Estimates for ideal, clean interfaces

Cmcm ZrSi(001) on P63mc MoN(11-20); surrogate r2SCAN+rVV10; work of separation (WoS) 3.8 J/m^2
hexagonal Pt2Ge (11-21) deposited on rhombohedral Bi2Te2Se (0001); surrogate r2SCAN+rVV10 (remark: this method failed a lab check: work of separation); work of separation (WoS) 0.8 J/m^2
Al3Sc (111) in contact with disilicon dinitride oxide (110) (sinoite type); surrogate r2SCAN+rVV10 (remark: this method failed its lab check); interfacial cleavage energy 1.9 J/m^2
Al(111) on IrSi(011) (MnP structure); surrogate r2SCAN+rVV10 (remark: this method has passed no lab check, and failed one on pairs that react); interfacial cleavage energy 2.6 J/m^2
P6/mmm YSi2(10-11) on Fm-3m NaI(110); surrogate r2SCAN+rVV10 (remark: this method failed a lab check: work of separation); work of separation (WoS) 0.4 J/m^2
L12 NbRh3 (100) deposited on tetragonal magnesium fluoride (101); surrogate r2SCAN+rVV10 (remark: this method failed a lab check: work of separation); work of separation (WoS) 0.8 J/m^2
molybdenum (110) in contact with scandium nitride (001) (rock salt type); surrogate r2SCAN+rVV10 (remark: this method failed its lab check); interfacial cleavage energy 2.2 J/m^2
rhodium (111) in contact with tungsten disilicide (001) (molybdenum disilicide type); surrogate r2SCAN+rVV10 (remark: this method has passed no lab check, and failed one on pairs that react); interfacial cleavage energy 5.1 J/m^2
rhombohedral NaRhO2 (10-14) deposited on rhombohedral zinc metatitanate (0001); surrogate r2SCAN+rVV10; work of separation (WoS) 1.1 J/m^2
orthorhombic TaNi3 (001) deposited on tetragonal Ba2Nb5O9 (001); surrogate r2SCAN+rVV10; work of separation (WoS) 2 J/m^2
hexagonal Pt2Ge (10-10) deposited on fcc copper (111); surrogate r2SCAN+rVV10; work of separation (WoS) 3.2 J/m^2
tetragonal tantalum phosphide (001) deposited on cubic gallium nitride (110); surrogate r2SCAN+rVV10 (remark: this method failed a lab check: work of separation); work of separation (WoS) 3.7 J/m^2
cubic scandium trialuminide (110) deposited on cubic LaPt2 (110); surrogate r2SCAN+rVV10; work of separation (WoS) 3.7 J/m^2
tetragonal yttrium disilicide (103) deposited on cubic SrHg (110); surrogate r2SCAN+rVV10; work of separation (WoS) 1.4 J/m^2
Cmcm SrSn(010) on P-3m1 TiTe2(0001); surrogate r2SCAN+rVV10; work of separation (WoS) 1 J/m^2
hexagonal yttrium disilicide (10-10) deposited on L12-ordered CuAu3 (100); surrogate r2SCAN+rVV10; work of separation (WoS) 3.3 J/m^2
Ia-3 Pr2O3(110) on Pnma YFeO3(001); surrogate r2SCAN+rVV10; work of separation (WoS) 1.8 J/m^2
trigonal platinum diselenide (0001) deposited on tetragonal titanium aluminide (101); surrogate r2SCAN+rVV10; work of separation (WoS) 1.5 J/m^2
orthorhombic molybdenum trioxide (100) deposited on cubic lithium telluride (111); surrogate r2SCAN+rVV10; work of separation (WoS) 0.6 J/m^2
β-Mn-type Mo3Al2C (100) deposited on tetragonal mercuric iodide (001); surrogate r2SCAN+rVV10 (remark: this method failed a lab check: work of separation); work of separation (WoS) 1.3 J/m^2
bcc cesium (110) deposited on tetragonal CuMnAs (001); surrogate r2SCAN+rVV10; work of separation (WoS) 0.9 J/m^2
orthorhombic tungsten diphosphide (010) deposited on CrB-type tantalum monoboride (010); surrogate r2SCAN+rVV10; work of separation (WoS) 3.9 J/m^2
I4/mcm Ta2B(101) on Fm-3m Au(100); surrogate r2SCAN+rVV10; work of separation (WoS) 3.9 J/m^2
orthorhombic beryllium silicon nitride (010) deposited on tetragonal strontium molybdate (101); surrogate r2SCAN+rVV10; work of separation (WoS) 1.3 J/m^2